Estimates for ideal, clean interfaces

compound, method, remark, work of separation W_sep [J/m²]
monoclinic Pt₃Si(110)/rhombohedral MgPSe₃(0001) interface, surrogate r²SCAN+rVV10, this method failed a lab check: work of separation, 0.72
rhombohedral Bi₄Se₃(0001)/fcc Th(111) interface, surrogate r²SCAN+rVV10, -, 2.08
Ir(001)–WO₂(100) interface, surrogate r²SCAN+rVV10, "this method has passed no lab check, and failed one on pairs that react", 2.47
Sr(111) on Sc2Si2O7(110) (thortveitite structure), surrogate r²SCAN+rVV10, this method failed a lab check: a work of adhesion's change between two substrates, 0.78
trigonal Ni₂In₃(011̄1)/rutile IrO₂(110) interface, surrogate r²SCAN+rVV10, -, 2.26
tetragonal TiAl₃(112)/orthorhombic NiGe(001) interface, surrogate r²SCAN+rVV10, -, 2.67
Im-3m Ta(110) on P42/n Hf3Ge(100), surrogate r²SCAN+rVV10, -, 3.9
cubic MgAg(100)/cubic HfW₂(111) interface, surrogate r²SCAN+rVV10, -, 3.21